Neural-network predictions for materials that may not exist.

Task: estimate the ML-r²SCAN result for Ti4AuC3 (P63/mmc).
Answer: Debye characteristic temperature 535 K

Q: What does ML-r²SCAN+rVV10 shifted to the HSE06 gap give for CsRbNaSb (P-3m1)?
A: The Δn(589 nm) is 0.244.

Q: What does ML-r²SCAN with spin–orbit coupling give for C7H3NO6Pu (P21/c)?
A: The CB spin splitting is 0.0 meV.

Q: What does ML-r²SCAN give for TaCo2Au3F4 (I4)?
A: The C11 is 147 GPa.